Estimates from a network trained on simulations for real and hypothetical materials (not first-principles results).

## crystalline TaTi on amorphous SiO2
ML-r2SCAN results
remark: a learned potential made the glass
unrelaxed work of separation: 3.16 J/m²